Estimated by a model fitted to DFT

compound; theory; remark; work of separation [J/m²]
Ce(001) in contact with SiO₂(100) (rutile structure); estimated r2SCAN+rVV10; this method failed a lab check: a work of adhesion's change between two substrates; 1.13
Fm-3m Pt(111) on R-3 MgPdF6(01-12); estimated r2SCAN+rVV10; this method failed a lab check: work of separation; 1.02
R3c LiNbO3(11-20) on I41/amd LuVO4(110); estimated r2SCAN+rVV10; -; 1.63
fcc Al(111)/stannite Ag₂ZnSnS₄(103); estimated r2SCAN+rVV10; this method failed a lab check: work of separation; 1.29
cubic TiCoSb(110)/hexagonal WS₂(0001); estimated r2SCAN+rVV10; -; 0.62
rock-salt InTe(111)/orthorhombic CaTi₂O₄(001); estimated r2SCAN+rVV10; -; 1.4
Fm-3m Ag(110) on Fm-3m PbTe(110); estimated r2SCAN+rVV10; this method failed a lab check: work of separation; 1
CuZn(110) in contact with MoO₂(010) (tugarinovite type); estimated r2SCAN+rVV10; this method has passed no lab check, and failed one on pairs that react; 0.9
CsCl-type YbIn(111)/trigonal SrGeTeO₆(0001); estimated r2SCAN+rVV10; this method failed a lab check: work of separation; 1.97
cubic LaPb₃(111)/cubic SrMg(111); estimated r2SCAN+rVV10; -; 1.32
tetragonal Ba₃In₂O₆(001)/rhombohedral NdAlO₃(112̄0); estimated r2SCAN+rVV10; -; 0.97
cubic LaPb₃(111)/bcc Ta(110); estimated r2SCAN+rVV10; -; 2.59
L12 CuAu₃(110)/TaN(101̄1) (P6̄m2); estimated r2SCAN+rVV10; -; 3.5
tetragonal SrNb₄O₆(001)/cubic HfRu(100); estimated r2SCAN+rVV10; -; 2.36
Fm-3m Pd(110) on Fd-3m La2Hf2O7(110); estimated r2SCAN+rVV10; this method failed a lab check: work of separation; 1.14
P6/mmm ScB2(10-11) on Fm-3m NdTe(100); estimated r2SCAN+rVV10; -; 1.69
bcc Na(110)/cubic ScPd₃(100); estimated r2SCAN+rVV10; -; 1.72
B2 YAg(110)/cubic NaF(100); estimated r2SCAN+rVV10; this method failed a lab check: work of separation; 0.63
Pnma TiSi(001) on Pm-3m TbHg(110); estimated r2SCAN+rVV10; -; 2.31
tetragonal Mo₂B(211)/cubic PbS(100); estimated r2SCAN+rVV10; this method failed a lab check: work of separation; 2.31
marcasite-type CuSe₂(010)/β-WP₂(021); estimated r2SCAN+rVV10; -; 0.53
rock-salt PaN(111)/Td-WTe₂(001); estimated r2SCAN+rVV10; -; 1.98
cubic Ni₃Ge(111)/rhombohedral PdCoO₂(0001); estimated r2SCAN+rVV10; -; 4.49
cubic FeRh(100)/rhombohedral GeTe(112̄0); estimated r2SCAN+rVV10; this method failed a lab check: work of separation; 2.4
cubic KTaO₃(110)/rhombohedral NaLuS₂(101̄4); estimated r2SCAN+rVV10; -; 0.82
Hf(0001) in contact with SrF₂(110) (fluorite type); estimated r2SCAN+rVV10; this method failed a lab check: a work of adhesion's change between two substrates; 0.89
tetragonal Bi₂OS₂(001)/SiC(110) (F4̄3m); estimated r2SCAN+rVV10; -; 1.32
cubic Si(111)/cubic RbI(110); estimated r2SCAN+rVV10; -; 0.54
Fm-3m PbS(110) on Pmc21 AlInN2(100) [wurtzite (11-20)]; estimated r2SCAN+rVV10; -; 0.91
cubic HfB₁₂(110)/trigonal Se(101̄0); estimated r2SCAN+rVV10; this method failed a lab check: work of separation; 2.01
cubic HfO₂(110)/tetragonal BaTe₂(112); estimated r2SCAN+rVV10; -; 0.74
P63/mmc AuSn(10-11) on Fm-3m LaS(100); estimated r2SCAN+rVV10; -; 1.47